## non-crystalline Mo67Zr17Y16
ML-r²SCAN results
remark: a learned potential made the glass
formation energy per atom (E_form): 0.27 eV atom⁻¹

## glassy In7Sb23Te22Se48
ML-r2SCAN+rVV10 results
remark: a learned potential made the glass
formation energy per atom (E_form): -0.16 eV atom⁻¹

## glassy 75.9SiO2·7Y2O3·9.6CaO·7.5SrO
ML-r2SCAN+rVV10 results
remark: a learned potential made the glass
formation energy per atom (E_form): -3.16 eV atom⁻¹

## amorphous La38N31H31 at 2.024 g/cm³
ML-r2SCAN+rVV10 results
remark: a learned potential made the glass
formation energy per atom (E_form): -1.34 eV atom⁻¹

## glassy (HfO2)0.91(SiO2)0.05(ZrO2)0.04
ML-r2SCAN+rVV10 results
remark: a learned potential made the glass
formation energy per atom (E_form): -3.69 eV atom⁻¹

## glassy Ni42Ta18B40
ML-r²SCAN results
remark: a learned potential made the glass
formation energy per atom (E_form): -0.25 eV atom⁻¹

## amorphous Zr53N23H24 at 2.172 g/cm³
ML-r2SCAN+rVV10 results
remark: a learned potential made the glass
formation energy per atom (E_form): -1.02 eV atom⁻¹

## glassy Sb5S95
ML-r2SCAN+rVV10 results
remark: a learned potential made the glass
formation energy per atom (E_form): 0.05 eV atom⁻¹

## amorphous B45Zr23La17Nb15 oxide
ML-r2SCAN+rVV10 results
remark: a learned potential made the glass
formation energy per atom (E_form): -3.09 eV atom⁻¹

## amorphous Si56Al29Co15 oxide
ML-r2SCAN+rVV10 results
remark: a learned potential made the glass
formation energy per atom (E_form): -2.89 eV atom⁻¹

## glassy Zr15Si29As20Te36
ML-r2SCAN+rVV10 results
remark: a learned potential made the glass
formation energy per atom (E_form): -0.19 eV atom⁻¹

## glassy Ge20Te12Se68
ML-r2SCAN+rVV10 results
remark: a learned potential made the glass
formation energy per atom (E_form): -0.09 eV atom⁻¹

## glassy Ag24W21Te55
ML-r2SCAN+rVV10 results
remark: a learned potential made the glass
formation energy per atom (E_form): 0.08 eV atom⁻¹

## non-crystalline Fe55Ti19B26
ML-r²SCAN results
remark: a learned potential made the glass
formation energy per atom (E_form): -0.11 eV atom⁻¹

## glassy Sn18Sb63Te19
ML-r2SCAN+rVV10 results
remark: a learned potential made the glass
formation energy per atom (E_form): 0.04 eV atom⁻¹

## amorphous Al39Ge37Sb24 oxide
ML-r2SCAN+rVV10 results
remark: a learned potential made the glass
formation energy per atom (E_form): -2.16 eV atom⁻¹